Machine-learning estimates, not calculations

silicon, complex of substitutional Na and the vanadium interstitial by ML-predicted HSE => pair binding energy (Fermi energy at the valence band edge, energy cost of separating the pair) 1.19 eV
θ-Al2O3, Li_Al-Si_Al pair by ML-estimated HSE06 => binding energy (positive if they attract) (Li_Al(+1) + Si_Al(+1) → Li_Al–Si_Al(+2)) -0.19 eV
beta-Ga2O3, Mo_Ga substitution beside C on the Ga site by ML-HSE06 => complex binding energy for total charge +3 0.04 eV
CuAu-I ordered InGaAs2 (P-4m2), complex of Nb on the In sublattice and Ni at an interstitial site at nearest-neighbour separation, an ordered alloy by surrogate HSE06 => binding energy with the Fermi level at the conduction band's bottom 0.27 eV